Crystal & Space group & System & Method & Ionization potential (IP) [eV] \\
\hline
In2Rb2As2O & #12 & (0 0 1)-oriented surface, from the bulk band edges & ML-DFT (r2SCAN) & 3.26 \\